Values estimated by a neural network for materials that may not exist (not simulated directly)

When NbMn<sub>2</sub> in Fmmm is calculated with ML-DFT (r2SCAN), the B<sub>0</sub> is 106 GPa.

When the (112) surface of Lu2Ta2Mo3Re2 in I4/mmm is calculated with ML-r2SCAN+rVV10, the workfunction is 3.86 eV.

When SrMgSc<sub>4</sub>O<sub>8</sub> in P2<sub>1</sub>/m is calculated with ML-hybrid DFT (HSE06) (remark: without LO-TO splitting), the ω<sub>max</sub>(Γ) is 711 cm⁻¹.

We ran ML-HSE06 + SOC on Si0.09375Ge0.90625/In0.6875Ga0.3125P on InP(001) (remark: this method failed a lab check) and found that its conduction-band offset (In<sub>0.6875</sub>Ga<sub>0.3125</sub>P minus Si<sub>0.09375</sub>Ge<sub>0.90625</sub>) is 0.24 eV.

We ran ML-r2SCAN+rVV10 on Cs<sub>4</sub>SnGeSe<sub>6</sub> in Cc and found that its electron effective mass is 1.55 m0.

When hexagonal Br2HNd in #194 is calculated with ML-r2SCAN+rVV10, the effective mass of a hole (m*<sub>h</sub>) is 1.77 m0.

We ran ML-r2SCAN+rVV10 with HSE06 band edges on an anosovite-type Ta<sub>3</sub>N<sub>5</sub>(023)/monoclinic CaGa<sub>4</sub>O<sub>7</sub>(110) junction and found that its valence-band offset (Ta<sub>3</sub>N<sub>5</sub> minus CaGa<sub>4</sub>O<sub>7</sub>) is 1.97 eV.

When Cr<sub>15</sub>Sn<sub>4</sub>Ir<sub>5</sub>Rh<sub>19</sub> in P3 is calculated with ML-DFT (r2SCAN), the estimated electronic band gap is 0.00 eV.